Estimates, from a fitted model

For each compound: ML-estimated band gap [eV]; ML-estimated thermal conductivity [W/(cm K)]; ML-estimated bulk modulus [GPa]; ML-estimated Young modulus [GPa]
Li2ZnTlS4, 2.4 0.025 44.4 46.1
TmPS4, 3.0 0.021 43.7 51
Zn0.59Co0.41S, 2.0 0.044 69 79
RbH1.94Li0.06SNO3, 6.3 0.008 20.7 25.2
CsBa2Nb3S10, 1.5 0.0064 37.3 53
MnPSO6 (P4_2nm, tetragonal), 5.9 0.026 57 71
Cu2PbI2, 1.7 0.0065 26.4 28.8
V2Tl4S11, 1.5 0.0076 23.9 27.2
FeBr3O9, 2.5 0.025 33.0 44.8
Rb2Gd4Cu2.8Ag1.2S9, 2.0 0.009 54 72
Fe2(VO4)(OH)3, 2.1 0.032 83 105
TlIn0.9As0.1Te2, 0.73 0.0038 21.1 32.4
La2Ti3Cu0.9Sr0.1O10, 2.5 0.019 149 189
NbAgS3, 0.8 0.011 86 86
RbTb2NaSe4, 2.8 0.018 40.2 60
KSn2Br5, 3.1 0.0050 15.4 20.6
RbGaSe2, 2.7 0.015 23.8 29.5
Ti0.5Zr0.5S2, 1.0 0.042 41.5 63
LaNi0.57O3Ti0.43, 2.4 0.027 159 211
NaLi3Si12Ti2O30, 4.4 0.028 78 116
Na0.85Li0.15OsO3 (Pnma, orthorhombic), 0.07 0.057 148 171
Cu12Si17(B4O29)2, 3.7 0.057 97 148
Sm3Ga4Fe6Cl3O18, 2.0 0.041 108 119
GaBi4SbS9, 1.3 0.0057 39.8 47.3